# Learned estimates of DFT results for real and hypothetical materials (not calculations)

ML-r²SCAN+U run on GdZrVCd3O7 [P-3m1] finished: B0 = 126 GPa
ML-r²SCAN+rVV10 run on AgCaBr3 [Cmcm] finished: B0 = 33.0 GPa